Compound, Space group, Functional, Effective mass of a hole (m*_h) [m_e]
monoclinic Y₄N₂O₃, "C2/m, monoclinic", ML-r²SCAN, 1.5
monoclinic ordered Rb₁.₅Na₀.₅ThTe₃, "C2, monoclinic", ML-r2SCAN+rVV10, 1.7
trigonal Ra₂ZnTeO₆, "P3̄m1, trigonal", ML-r²SCAN, 2.9
monoclinic Sr₅InS₆, "C2/m, monoclinic", ML-r2SCAN+rVV10, 9
K3LiGe4, Pnma, ML-r²SCAN, 1.3
triclinic Ge₁₇H₁₃FO₄Se, "P1̄, triclinic", ML-r2SCAN+rVV10, 1.5
tetragonal Tl₂InCl₅, "I4mm, tetragonal", ML-r2SCAN+rVV10, 1.6
triclinic C₁₅H₁₇N₃O₄, "P1̄, triclinic", ML-r2SCAN+rVV10, 10
orthorhombic RbDy₂Ag₃Te₅, "Cmcm, orthorhombic", ML-r2SCAN+rVV10, 0.4
monoclinic C₁₄H₁₂N₂O₂, "C2, monoclinic", ML-r2SCAN+rVV10, 7
BaCaYAsO6, F-43m, ML-r²SCAN, 2.2
hexagonal KCoCl₃, "P6₃/mmc, hexagonal", ML-r2SCAN+U+rVV10, 3.1
CoIn(NO3)2, P21/c, ML-r2SCAN+U, 5
rhombohedral Ba₃Sm₄O₉, "R32, rhombohedral", ML-r²SCAN, 3
cubic KNaSn₂O₃, "P2₁3, cubic", ML-r2SCAN+rVV10, 0.5
C13H23ZrN2, P21, ML-r2SCAN+rVV10, 14